Estimates for ideal, clean interfaces

- ThRh3 (100) on a Ti4O5 (100) substrate: ML-predicted r2SCAN+rVV10 ideal work of separation (W_sep) 4.18 J/m2
- CoSn2 (110) on a PdTe2 (0001) substrate: ML-predicted r2SCAN+rVV10 ideal work of separation (W_sep) 1.17 J/m2